YHI (space group P-3m1), neutral I vacancy, I-rich by ML-r2SCAN+rVV10 -> E_form 3.21 eV
yttrium aluminum germanide (Y2Al3Ge) (space group Pmm2), neutral missing germanium atom, Ge-rich by ML-r²SCAN -> E_form 2.18 eV